Estimates, from a fitted model

Columns: ML-estimated thermal conductivity [W/(cm K)]; ML-estimated enthalpy of formation [eV/atom]
Bi2Te1.22Se0.98S0.185O0.555 0.00496 -0.44
AgCu3P2Y3 0.169 -0.83
ScAgSe2 0.0108 -1.24
Nd2Co12P7 (P-6, no. 174) 0.0327 -0.77
Re3Ge6.82Ga0.18 0.131 -0.04
Mn3Si2Se6 0.0307 -0.71
CaCuSeO 0.0454 -1.61
Rb3Be3Al2In2Sb7 0.0207 -0.30
CaLi2Ge2 (P-3m1, no. 164) 0.196 -0.49
V4SnS4 0.0260 -0.97
S0.6Ti2.4N1.29 (R-3m, no. 166) 0.157 -1.66
Ga2HgO4 0.0425 -1.72
In0.182Ir0.728Se2 0.0268 -0.44
SbI2.91Br0.09Cl8 (P-1, no. 2) 0.0076 -0.49
ZnSiSe3 0.0170 -0.70
Nb3P 0.058 -0.69